Learned estimates of DFT results for real and hypothetical materials.

## a-AlBSiOx (Al:B:Si = 42:37:21)
ML-r²SCAN with HSE06's shift results
remark: a learned potential made the glass; this method failed a lab check
predicted optical gap E_opt from Tauc extrapolation: 6.8 eV

## La4Si4O13 (space group Pc), neutral V_O, oxygen chemical potential at its upper limit
ML-r²SCAN results
defect formation enthalpy ΔHf: 5.5 eV

## SnPbK2Br2Cl4 (space group P2_1/m), S_Cl
an ML model of the study of a defect (r²SCAN+rVV10, against HSE06's band edges, with one trapped carrier's self-interaction removed) results
remark: further charges may be stable
energy of formation of the defect with the Fermi energy at the gap centre, in the growth limit that favours it: 0.2 eV

## amorphous Hf66Pt18P16 oxide
ML-r²SCAN results
remark: a learned potential made the glass
low-frequency dielectric constant: 14

## CuCeBaS3(021) surface (space group Cmcm)
ML-r²SCAN+rVV10 results
ionisation energy: 3.4 eV

## amorphous Zn50In44W6 oxide
ML-r²SCAN with HSE06's shift results
remark: a learned potential made the glass; this method failed a lab check
predicted optical gap E_opt from Tauc extrapolation: 2.4 eV

## Sc6Si8MoIr17 (space group I4mm)
ML-r²SCAN results
G: 115 GPa

## TaCo3Ge4Rh4(20-21) surface (space group P-6m2)
ML-r²SCAN results
E_surf: 1.8 J m-2

## amorphous Nb47Zr31Mn22 oxynitride with 31% N
ML-r²SCAN+rVV10 results
remark: a learned potential made the glass
E_form: -2.5 eV per atom

## GaTa3(AsO4)6 (space group R3)
ML-r²SCAN results
G: 38 GPa

## AlMg2AgTe4 (space group I-42m), Cd_Al
an ML model of the study of a defect (r²SCAN+rVV10, against HSE06's band edges) results
remark: further charges may be stable
energy of formation of the defect with the Fermi energy at the gap centre, in the growth limit that favours it: 0.2 eV

## TaBaF7 (space group Pa-3), O_F
ML-HSE06 results
remark: further charges may be stable
acceptor level (0/-) above Ev: 3.9 eV